Estimates from a network trained on simulations

Crystal & Method & Remark & Valence-band edge of the film above that of the substrate [eV] \\
\hline
Fm-3m BaSe(100) on Fm-3m SrO(100) & ML-r2SCAN+rVV10 with HSE06 band edges & - & 0.73 \\
Pnma TlAgTe(100) on Pnnm RuSb2(110) & ML-r2SCAN+rVV10 with HSE06 band edges & - & 0.14 \\
F-43m CdS(110) on P2/c GdTaO4(010), fit 2 & ML-r2SCAN+rVV10 with HSE06 band edges & 4f levels left out & 2.05 \\
orthorhombic ScAlN$_{2}$(010) [wurtzite (10-10)] on top of orthorhombic CsS(011) & ML-r2SCAN+rVV10 with HSE06 band edges & - & 0.23 \\